## Sr6Ti2Sn2O13 [Pm]
ML-r2SCAN shifted to the HSE06 gap results
refractive index at long wavelengths: 2.08

## ordered Ta0.75Nb0.25TiC2 [R3m]
ML-r2SCAN results
daylight through a 10 nm film: 38.5 %

## K7Pr4H7C4N2O7 [P-1]
ML-r2SCAN+SOC results
conduction spin splitting: 0.0 meV

## La8SnSb2Ir2 [C2/m]
ML-r2SCAN results
remark: probably metallic, and in good metals electrons carry most of the heat
minimum lattice thermal conductivity: 0.367 W/(m K)